Source of all values: a machine-learned model estimating the named method's output, not calculations or measurements. Some random noise has been added.

Property: pair stabilization energy (energy saved by combining two neutral defects into a neutral complex); system: the S adatom next to an extra Cu atom on the monolayer in monolayer MoSe2; ML-predicted HSE06 value: 1.61 eV.
What does ML-predicted r2SCAN give for the interfacial dopant segregation energy of an extra Sc atom between lattice sites in the interfacial region of BaGe6/Si(110) (remark: an idealized interface)? -2.7 eV.
According to ML-predicted HSE06, the interstitial-to-cluster binding energy for a dopant-vacancy complex of composition Mg4V in Ge (Fd-3m) after capturing the Ru_i defect (remark: all defects neutral) equals about 2.6 eV.
The short answer is that the ML-predicted r2SCAN segregation energy for interstitial vanadium located at the SiGe(110)/V boundary (remark: an idealized interface) is -2.6 eV.
With ML-predicted HSE06, the pair binding energy for the first-neighbour pair formed by interstitial S and substitutional Zn on the Ge site in GeO2 (P3121) (remark: all defects neutral) is 4.6 eV.
The ML-predicted r2SCAN number for the interfacial segregation energy of B at an interstitial site at the interface of Si(001) with an overlayer of TiSe (remark: an idealized interface) is about -2.42 eV.
In this work, the work of separation after relaxation for the Sn(100)/β-YF3-type YF3(010) junction incorporating 1.17 ML of Cl (remark: not checked against measurements) at the ML-predicted r2SCAN level is about 0.0 J/m².
ML-predicted r2SCAN+rVV10 | Sr-ended orthorhombic perovskite-type SrHfO3(010) covered first with 4.0 atoms of C per square nanometre and then with Ag(111) (remark: this method failed a lab check: a work of adhesion's change between two substrates) | interfacial work of separation (both surfaces relaxed, impurity retained by the one that binds it more strongly) | 1.2 J/m²
The complex binding energy (sum of the two neutral formation energies minus that of the neutral pair) obtained with ML-predicted HSE06 for Br occupying one Si site and Mn at an interstitial site on neighbouring sites in SiGe is about 1.3 eV.
The ML-predicted HSE06 result for the defect-pair binding energy of the O monovacancy and substitutional C on the O site on neighbouring sites in anatase TiO2 (remark: all defects neutral) is 2.12 eV.
Within the ML-predicted r2SCAN approximation, the segregation energy per atom (most stable interface position minus a position inside the semiconductor) for a single Nb interstitial at the boundary between Si(110) and a film of Pt7Cu (remark: an idealized interface) takes the value -2.2 eV.
Modelling the vacancy-dopant cluster As4V in Si (remark: all defects neutral) with ML-predicted HSE06, one finds that the total vacancy-dopant binding energy is 7.0 eV.
